Machine-learning estimates, not calculations

At the estimated r2SCAN+rVV10 level, Fm-3m ZrN(100) on Pmmn CrSBr(001) (remark: this method failed a lab check: work of separation) shows a work of separation per unit area of 0.65 J m-2.